crystal & space group & functional & predicted slope of E$_{g}$ versus the natural logarithm of volume [eV] \\
\hline
trigonal Cu$_{2}$NiMoO$_{4}$ & P-3m1 & ML-r2SCAN+U & 0.07 \\